Q: What does ML-r²SCAN with HSE06 band edges give for MgCu2 deposited on AlN(000-1) (remark: this method failed a lab check)?
A: The φBn is 2.4 eV.